Surrogate-model predictions

P63/mmc Al5C3N(0001) on R-3m RbHoSe2(0001) by ML-predicted r²SCAN+rVV10 => interfacial work of separation 0.2 J/m2
Pm-3n Mo3Ge(110) on Fm-3m PbS(100) by ML-predicted r²SCAN+rVV10 (remark: this method failed a lab check: work of separation) => interfacial work of separation 2.5 J/m2
Nb2C(0001) with a Ce(111) overlayer by ML-predicted r²SCAN+rVV10 (remark: this method has passed no lab check, and failed one on pairs that react) => interfacial work of separation 3.3 J/m2
SnTe(100) covered by Ni(111) by ML-predicted r²SCAN+rVV10 (remark: this method failed a lab check: work of separation) => interfacial work of separation 2.1 J/m2
AgCl(100) covered by CaHBr(001) by ML-predicted r²SCAN+rVV10 => interfacial work of separation 0.5 J/m2
Pnma GdScO3(001) on Pm-3m BaSnO3(110) by ML-predicted r²SCAN+rVV10 => interfacial work of separation 3.2 J/m2
tetragonal HfO2(101) covered by MgPd(110) by ML-predicted r²SCAN+rVV10 (remark: this method failed a lab check: work of separation) => interfacial work of separation 1.2 J/m2
TiIr3(111) covered by SrAg5(10-10) by ML-predicted r²SCAN+rVV10 => interfacial work of separation 2.7 J/m2
Th(111) covered by ThSe(100) by ML-predicted r²SCAN+rVV10 => interfacial work of separation 1.7 J/m2
CaF2(110) with a Pb(001) overlayer by ML-predicted r²SCAN+rVV10 (remark: this method failed a lab check: a work of adhesion's change between two substrates) => interfacial work of separation 0.3 J/m2
BaHI(001) covered by RuGe(100) by ML-predicted r²SCAN+rVV10 => interfacial work of separation 0.8 J/m2
LaRu2(100) covered by Hf5Si3(10-10) by ML-predicted r²SCAN+rVV10 => interfacial work of separation 3.7 J/m2